Task: estimate the ML-r2SCAN+rVV10 and r2SCAN result for ordered Ga₀.₅Al₀.₅Sb (R3m, #160).
Answer: largest longitudinal open-circuit electric field per unit uniaxial stress 17 mV m/N

Q: What does ML-r2SCAN+rVV10 and r2SCAN give for Pd₂O₃(WO₄) (Pmn2₁, #31)?
A: The largest longitudinal open-circuit electric field per unit uniaxial stress is 44 mV m/N.

Task: estimate the ML-DFT (r2SCAN) result for Rb3VPo4 (I-42m).
Answer: largest longitudinal open-circuit electric field per unit uniaxial stress 235 mV m/N

Task: estimate the ML-DFT (r2SCAN) result for Sm₃(SeO₆)(BO₃) (P6₃, #173).
Answer: largest longitudinal open-circuit electric field per unit uniaxial stress 23 mV m/N

Task: estimate the ML-r2SCAN+rVV10 and r2SCAN result for BiAlTe (Pm).
Answer: largest longitudinal open-circuit electric field per unit uniaxial stress 109 mV m/N

Q: What does ML-r2SCAN and HSE06 give for AgWMgO₆ (silver tungsten magnesium oxide) (Cc, #9)?
A: The largest longitudinal open-circuit electric field per unit uniaxial stress is 50 mV m/N.

Task: estimate the ML-DFT (r2SCAN) result for AgBe₂BSe₄ (I4̄2m, #121).
Answer: largest longitudinal open-circuit electric field per unit uniaxial stress 19 mV m/N

Q: What does ML-DFT (r2SCAN) give for Ca4BaO5 (I4)?
A: The largest longitudinal open-circuit electric field per unit uniaxial stress is 36 mV m/N.

Q: What does ML-r2SCAN+rVV10 and HSE06 give for KCeSiTe₄ (P2₁, #4)?
A: The largest longitudinal open-circuit electric field per unit uniaxial stress is 131 mV m/N.

Q: What does ML-DFT (r2SCAN) give for NaGe₄SbO₇ (P6₃mc, #186)?
A: The largest longitudinal open-circuit electric field per unit uniaxial stress is 153 mV m/N.

Q: What does ML-DFT (r2SCAN) give for CaSn₃O₄ (calcium tin oxide) (P6̄2c, #190)?
A: The largest longitudinal open-circuit electric field per unit uniaxial stress is 64 mV m/N.

Task: estimate the ML-r2SCAN+rVV10 and r2SCAN result for ordered AgTe₀.₅S₁.₅ (Cc, #9).
Answer: largest longitudinal open-circuit electric field per unit uniaxial stress 322 mV m/N

Q: What does ML-DFT (r2SCAN) give for potassium orthovanadate (P6̄m2, #187)?
A: The largest longitudinal open-circuit electric field per unit uniaxial stress is 205 mV m/N.

Task: estimate the ML-r2SCAN and HSE06 result for MgTiAs₂O₆ (P2₁, #4).
Answer: largest longitudinal open-circuit electric field per unit uniaxial stress 158 mV m/N

Q: What does ML-r2SCAN and HSE06 give for Y₃MnAlO₇ (yttrium manganese aluminum oxide) (P6₃, #173)?
A: The largest longitudinal open-circuit electric field per unit uniaxial stress is 38 mV m/N.

Task: estimate the ML-r2SCAN+rVV10 and r2SCAN result for Ba4Sb2Te (I-42d).
Answer: largest longitudinal open-circuit electric field per unit uniaxial stress 28 mV m/N

Q: What does ML-DFT (r2SCAN) give for La3PrIn4O11 (P1)?
A: The largest longitudinal open-circuit electric field per unit uniaxial stress is 23 mV m/N.

Task: estimate the ML-DFT (r2SCAN) result for Na2AlBO4 (I-4).
Answer: largest longitudinal open-circuit electric field per unit uniaxial stress 82 mV m/N

Q: What does ML-DFT (r2SCAN) give for Ag₂PbSiS₄ (Pmn2₁, #31)?
A: The largest longitudinal open-circuit electric field per unit uniaxial stress is 148 mV m/N.

Task: estimate the ML-DFT (r2SCAN) result for BaSi₇As₁₀ (P1, #1).
Answer: largest longitudinal open-circuit electric field per unit uniaxial stress 27 mV m/N

Task: estimate the ML-r2SCAN+rVV10 and r2SCAN result for CsLuSiS₄ (P2₁2₁2₁, #19).
Answer: largest longitudinal open-circuit electric field per unit uniaxial stress 4 mV m/N

Q: What does ML-r2SCAN+rVV10 and r2SCAN give for KLaSiS₄ (P2₁, #4)?
A: The largest longitudinal open-circuit electric field per unit uniaxial stress is 158 mV m/N.

Q: What does ML-r2SCAN+U and HSE06 give for BiCrAsO6 (C2)?
A: The largest longitudinal open-circuit electric field per unit uniaxial stress is 93 mV m/N.

Task: estimate the ML-DFT (r2SCAN) result for Cu2MgSiS4 (P-4m2).
Answer: largest longitudinal open-circuit electric field per unit uniaxial stress 42 mV m/N

Q: What does ML-r2SCAN+rVV10 and HSE06 give for KCeSiSe₄ (P2₁, #4)?
A: The largest longitudinal open-circuit electric field per unit uniaxial stress is 146 mV m/N.

Q: What does ML-DFT (r2SCAN) give for Fe₅O₆(BO₃) (Cmc2₁, #36)?
A: The largest longitudinal open-circuit electric field per unit uniaxial stress is 17 mV m/N.

Q: What does ML-DFT (r2SCAN) give for YSbO₃ (R3m, #160)?
A: The largest longitudinal open-circuit electric field per unit uniaxial stress is 190 mV m/N.

Task: estimate the ML-DFT (r2SCAN) result for CaZnO₂ (calcium zinc oxide) (P3₁21, #152).
Answer: largest longitudinal open-circuit electric field per unit uniaxial stress 170 mV m/N

Task: estimate the ML-DFT (r2SCAN) result for KTl7H16N8O24 (P21).
Answer: largest longitudinal open-circuit electric field per unit uniaxial stress 68 mV m/N

Q: What does ML-DFT (r2SCAN) give for ordered Hf₀.₇₅Ti₀.₂₅O₂ (I4̄2m, #121)?
A: The largest longitudinal open-circuit electric field per unit uniaxial stress is 93 mV m/N.

Task: estimate the ML-r2SCAN+rVV10 and r2SCAN result for HgIn₄P₄S (R3m, #160).
Answer: largest longitudinal open-circuit electric field per unit uniaxial stress 21 mV m/N